Estimates from a network trained on simulations for materials that may not exist

Calculations on K12Ba2Sb3As4Au7 (P-1) with ML-r2SCAN+rVV10 shifted to the HSE06 gap yield a refractive index at a wavelength of 589 nm of 3.6.
Calculations on Cs3CrI6 (P21/c) with ML-r2SCAN+U shifted to the HSE06 gap yield a refractive index at a wavelength of 589 nm of 2.2.
Calculations on Ag2MgO2 (P41212) with ML-r2SCAN shifted to the HSE06 gap yield a refractive index at a wavelength of 589 nm of 2.5.
Calculations on Cu2ZnF8 (I422) with ML-r2SCAN shifted to the HSE06 gap yield a refractive index at a wavelength of 589 nm of 1.8.
Calculations on Sr3SiN3F (C2/c) with ML-r2SCAN shifted to the HSE06 gap yield a refractive index at a wavelength of 589 nm of 2.2.
Calculations on Li2MnV2O7 (P-421m) with ML-r2SCAN+U shifted to the HSE06 gap yield a refractive index at a wavelength of 589 nm of 2.0.
With ML-r2SCAN+rVV10 shifted to the HSE06 gap, we obtain for BiSb3Te6 (Cmc21) a refractive index at a wavelength of 589 nm of 4.9.
Calculations on CsNp2Ga8Sn3O23 (P-1) with ML-r2SCAN shifted to the HSE06 gap yield a refractive index at a wavelength of 589 nm of 1.8.